According to ML-HSE, a N atom occupying a P lattice site in AgGa2PTe2 in No. 119 (remark: further charges may be stable) has an acceptor level (−/0) above E_v of 0.6 eV.
At the ML-r²SCAN with HSE06 band edges level, a W atom occupying a Ta lattice site in GaTaO4 in No. 12 (remark: further charges may be stable) shows an acceptor level (−/0) above E_v of 5.1 eV.
According to ML-HSE, N on O's site in Ag2SeO3 in P21/c (remark: further charges may be stable) has an acceptor level (−/0) above E_v of 1.2 eV.
According to ML-HSE, Co on Mg's site in AgMg2AlSe4 in I-42m (remark: further charges may be stable) has an acceptor level (−/0) above E_v of 2.5 eV.
At the ML-HSE level, a Li atom occupying a Mg lattice site in LaMg2NbN4 in No. 31 (remark: further charges may be stable) shows an acceptor level (−/0) above E_v of 0.4 eV.
At the ML-r²SCAN with HSE06 band edges level, a Zr atom occupying a Si lattice site in Ag2ZnSiSe4 in No. 82 (remark: further charges may be stable) shows an acceptor level (−/0) above E_v of 2.1 eV.
According to ML-r²SCAN with HSE06 band edges, a B vacancy in B9C2N9 in No. 17 (remark: further charges may be stable) has an acceptor level (−/0) above E_v of 1.3 eV.
At the ML-DD-RSH-CAM level, Te vacancy in Cu2Ga2TeSe3 in C2 (remark: further charges may be stable) shows an acceptor level (−/0) above E_v of 1.4 eV.
At the ML-DD-RSH-CAM level, a Mn atom occupying an Y lattice site in YOF in No. 166 (remark: further charges may be stable) shows an acceptor level (−/0) above E_v of 3.1 eV.
According to ML-HSE, a Sc atom occupying a Hf lattice site in HfTiO4 in No. 13 (remark: further charges may be stable) has an acceptor level (−/0) above E_v of 0.7 eV.
According to ML-r²SCAN+rVV10 with HSE06 band edges, N on S's site in Mo2PdS6 in C2/m (remark: further charges may be stable) has an acceptor level (−/0) above E_v of 0.2 eV.
At the ML-r²SCAN with HSE06 band edges level, Mn on Sc's site in CaSc2O4 in Cmcm (remark: further charges may be stable) shows an acceptor level (−/0) above E_v of 3.1 eV.
At the ML-DD-RSH-CAM level, a F atom occupying a Te lattice site in BaTe3 in No. 113 (remark: further charges may be stable) shows an acceptor level (−/0) above E_v of 0.6 eV.
According to ML-HSE, N on O's site in Ag2InAlO4 in P-3m1 (remark: further charges may be stable) has an acceptor level (−/0) above E_v of 0.8 eV.
According to ML-DD-RSH-CAM, a S vacancy in GeZnS2 in No. 26 (remark: further charges may be stable) has an acceptor level (−/0) above E_v of 1.8 eV.
At the ML-DD-RSH-CAM level, a P vacancy in Na4HgP2 in No. 166 (remark: further charges may be stable) shows an acceptor level (−/0) above E_v of 2.3 eV.